Approximate values: calculated results with some random noise added.

What does approximate r2SCAN give for the binding energy (positive if they attract) (Li_Zn(-1) + N_O(0) → Li_Zn–N_O(-1)) of a pair made of a lithium-for-zinc substitution and a nitrogen-for-oxygen substitution in wurtzite zinc oxide (remark: Li_Zn probably holds its hole too weakly here)? about 0.46 eV.
The binding energy (positive if they attract) (Fermi level at the conduction band's bottom) obtained with approximate HSE06 for a pair made of a vacant sulfur site and a vacant zinc site in cubic zinc sulfide is 0.81 eV.
The short answer is that the approximate HSE06 binding energy (positive if they attract) (C_O(+1) + v_O(+2) → C_O–v_O(+3)) for a pair made of a carbon-for-oxygen substitution and a vacant oxygen site in monoclinic HZO (Pc, No. 7, chemically ordered alloy) is about 1.14 eV.
The table lists the approximate r2SCAN binding energy (positive if they attract) (Li_Zn(-1) + N_O(+3) → Li_Zn–N_O(+2)) for Li on Zn's site next to N on O's site in wurtzite ZnO (P63mc) (remark: the host may rearrange around Li_Zn–N_O(+2); Li_Zn probably holds its hole too weakly here; the host may rearrange around N_O(+3)) as 2.4 eV.
Approximate HSE06 predicts the binding energy (positive if they attract) (v_S(-1) + v_S(0) → v_S–v_S(-1)) for a pair made of a vacant sulfur site and a vacant sulfur site in 2H-tungsten disulfide to be 0.2 eV.
Entry for Si on Al's site next to a vacancy of Al in alpha-Al2O3 (R-3c) (remark: Si_Al–v_Al can rearrange into a lower defect; v_Al can rearrange into a lower defect): approximate HSE06 binding energy (positive if they attract) (Fermi level at mid-gap) = about 1.54 eV.
For reference, the approximate r2SCAN binding energy (positive if they attract) (Ti_In(+1) + O_i(+1) → Ti_In–O_i(+2)) for a pair made of a titanium-for-indium substitution and interstitial oxygen in bixbyite indium oxide is 0.1 eV.
